AgAs5O13 (Cmcm) was studied in ML-r2SCAN meta-GGA (remark: without LO-TO splitting), where its maximum zone-center phonon frequency (no LO-TO splitting) equals 945 cm^-1.
Ti2InF7 (P4/n) was studied in ML-r2SCAN+U (remark: without LO-TO splitting), where its maximum zone-center phonon frequency (no LO-TO splitting) equals 608 cm^-1.
Ru2MnScC (P4/mmm) was studied in ML-r2SCAN meta-GGA (remark: without LO-TO splitting), where its maximum zone-center phonon frequency (no LO-TO splitting) equals 622 cm^-1.
VBa3O5 (Pnma) was studied in ML-r2SCAN+rVV10 (remark: without LO-TO splitting), where its maximum zone-center phonon frequency (no LO-TO splitting) equals 787 cm^-1.
Within ML-r2SCANh, Sc2CaSrO5 (Cmcm) (remark: without LO-TO splitting) is found to have a maximum zone-center phonon frequency (no LO-TO splitting) of 693 cm^-1.
Within ML-r2SCAN+rVV10, Bi6Te3As2Se9 (Pban) (remark: without LO-TO splitting) is found to have a maximum zone-center phonon frequency (no LO-TO splitting) of 237 cm^-1.
Within ML-r2SCAN meta-GGA, WHoTbN4 (Fddd) (remark: without LO-TO splitting) is found to have a maximum zone-center phonon frequency (no LO-TO splitting) of 935 cm^-1.
Within ML-HSE06 hybrid DFT, RuS2 (Pbca) (remark: without LO-TO splitting) is found to have a maximum zone-center phonon frequency (no LO-TO splitting) of 480 cm^-1.
Within ML-r2SCAN+U, CoSrF4 (I4/mcm) (remark: without LO-TO splitting) is found to have a maximum zone-center phonon frequency (no LO-TO splitting) of 465 cm^-1.
Au4LaGe (Cmmm) was studied in ML-r2SCAN meta-GGA (remark: without LO-TO splitting), where its maximum zone-center phonon frequency (no LO-TO splitting) equals 202 cm^-1.
Within ML-PBEsol+U, AgPtFe2O8 (P1) (remark: without LO-TO splitting) is found to have a maximum zone-center phonon frequency (no LO-TO splitting) of 693 cm^-1.
AlSiTe3 (R-3) was studied in ML-r2SCAN+rVV10 (remark: without LO-TO splitting), where its maximum zone-center phonon frequency (no LO-TO splitting) equals 484 cm^-1.
IrSiSe (P2_1/c) was studied in ML-r2SCAN meta-GGA (remark: without LO-TO splitting), where its maximum zone-center phonon frequency (no LO-TO splitting) equals 492 cm^-1.
RuHgCl3F3 (Pna2_1) was studied in ML-r2SCAN meta-GGA (remark: without LO-TO splitting), where its maximum zone-center phonon frequency (no LO-TO splitting) equals 554 cm^-1.
Within ML-HSE06+D3, ScCuTe2 (I-42d) (remark: without LO-TO splitting) is found to have a maximum zone-center phonon frequency (no LO-TO splitting) of 248 cm^-1.
Within ML-r2SCAN+rVV10, GeAsS (Pnna) (remark: without LO-TO splitting) is found to have a maximum zone-center phonon frequency (no LO-TO splitting) of 392 cm^-1.
Zn2CaMgTe4 (I-42m) was studied in ML-HSEsol (remark: without LO-TO splitting), where its maximum zone-center phonon frequency (no LO-TO splitting) equals 273 cm^-1.
Within ML-r2SCAN meta-GGA, Bi2Ti2AsO8 (Cc) (remark: without LO-TO splitting) is found to have a maximum zone-center phonon frequency (no LO-TO splitting) of 814 cm^-1.
MnAg3Ir6S14 (Pmc21) was studied in ML-r2SCAN meta-GGA (remark: without LO-TO splitting), where its maximum zone-center phonon frequency (no LO-TO splitting) equals 427 cm^-1.
Ag3MgF7 (Cm) was studied in ML-r2SCAN meta-GGA (remark: without LO-TO splitting), where its maximum zone-center phonon frequency (no LO-TO splitting) equals 470 cm^-1.
KPbPS4 (P21/c) was studied in ML-r2SCAN meta-GGA (remark: without LO-TO splitting), where its maximum zone-center phonon frequency (no LO-TO splitting) equals 584 cm^-1.
Eu3Cs9FrF20 (R-3m) was studied in ML-r2SCAN meta-GGA (remark: without LO-TO splitting), where its maximum zone-center phonon frequency (no LO-TO splitting) equals 428 cm^-1.
Co3Tl4K2F12 (P2_1) was studied in ML-r2SCAN+U (remark: without LO-TO splitting), where its maximum zone-center phonon frequency (no LO-TO splitting) equals 458 cm^-1.
Within ML-r2SCANh, Cu2MgSe2 (Imma) (remark: without LO-TO splitting) is found to have a maximum zone-center phonon frequency (no LO-TO splitting) of 299 cm^-1.